Estimates for ideal, clean interfaces

Ce(111) coating on tetragonal zirconia-type ZrO2(001); estimated r²SCAN+rVV10 (remark: this method failed a lab check: a work of adhesion's change between two substrates); ideal work of separation: 2 J/m2